Neither calculated nor measured, every value below is a machine-learned model's estimate of what the named method would find. Some random noise has been added.

When an interstitial Ti atom at the Cr3Ga/Si(001) interface (remark: an idealized interface) is treated with ML-estimated r2SCAN, the interface segregation energy (referenced to the dopant inside the semiconductor, negative if the best interface site attracts it) is -2.53 eV.
With ML-estimated r2SCAN, the segregation energy for a single Ni interstitial at the Nb5Si3/Ge(111) interface (remark: an idealized interface) is -1.5 eV.
[ML-estimated r2SCAN] The dopant segregation energy (positive if the dopant prefers the semiconductor interior to every interface site) for the W interstitial at the plane of contact between Au2Ga and Si(110) (remark: an idealized interface) is about -1.6 eV.
In ML-estimated r2SCAN, the interfacial segregation energy (energy at the preferred interface site, taking the semiconductor interior as zero) associated with interstitial Ni placed at the GdSi-on-Si(110) interface (remark: an idealized interface) is -1.4 eV.
The dopant segregation energy for the Ru_i defect at an interface site in the Ta (bcc)/Si(001) stack (remark: an idealized interface), according to ML-estimated r2SCAN, is -2.5 eV.
ML-estimated r2SCAN dopant segregation energy for substitutional Sb at the BaGe (relaxed from COD 2311050)/Si(001) interface (remark: an idealized interface): -1.4 eV.
Evaluating the minimum segregation energy (interface minus semiconductor interior, at the most favourable site) for Bi on the Si sublattice at the interface between V3Ge (relaxed from COD 1538974) and Si(001) (remark: an idealized interface) with ML-estimated r2SCAN gives -1.38 eV.
The table lists the ML-estimated r2SCAN energy of segregation (dopant at the optimal interface site minus dopant in the semiconductor) for the Ge_Si substitutional defect at the Si(001) face beneath a layer of amorphous TaYO4 (remark: an idealized interface; a learned potential made the glass) as 0.1 eV.
The ML-estimated r2SCAN result for the segregation energy (negative when the best interface site is more stable than a site inside the semiconductor) of a single S atom replacing Si at the boundary between SiGe(001) and a film of VPd3 (remark: an idealized interface) is about -1.5 eV.
ML-estimated r2SCAN predicts the segregation energy per dopant atom for one C atom in place of a host Ge atom at the NiSi2 (fluorite type)/Ge(111) interface (remark: an idealized interface) to be 1.1 eV.
For the segregation energy per atom (most stable interface position minus a position inside the semiconductor) for the C_i defect placed at the IrGe (MnP type)-on-Ge(110) interface (remark: an idealized interface), the ML-estimated r2SCAN value is -2.5 eV.
For the minimum segregation energy (interface minus semiconductor interior, at the most favourable site) for As at a site normally held by Ge located at the Ge(110)/EuSi2 boundary (remark: an idealized interface), the ML-estimated r2SCAN value is about -1.8 eV.
Our ML-estimated r2SCAN estimate of the interface segregation energy for the Mn interstitial at the plane of contact between amorphous Al0.8Y0.2O1.5 and Ge(001) (remark: an idealized interface; a learned potential made the glass) is -1.39 eV.
As for one Mg atom in place of a host Si atom at the boundary between Si(110) and a film of GdSi2 (remark: an idealized interface), the bulk-to-interface segregation energy with ML-estimated r2SCAN comes out at -2.5 eV.
Here the solute segregation energy (energy with the dopant at its preferred interface site less that with it in the semiconductor) for an interstitial Ag atom at the plane of contact between ScNi2Ga and Si(110) (remark: an idealized interface) is given by ML-estimated r2SCAN as about -1.87 eV.
This section concerns the Cu_i defect at the interface that Si(111) forms with Pt (remark: an idealized interface), whose dopant segregation energy in ML-estimated r2SCAN is about -1.5 eV.
The segregation energy that ML-estimated r2SCAN assigns to a substitutional Se atom at the boundary between Si(110) and a film of SrGe (remark: an idealized interface) is -3.6 eV.
Using ML-estimated r2SCAN, we find that the segregation energy (dopant energy at the best interface site minus that inside the semiconductor) for the Cu interstitial at the interface of amorphous SnO2 on Si(001) (remark: an idealized interface; a learned potential made the glass) is -0.6 eV.
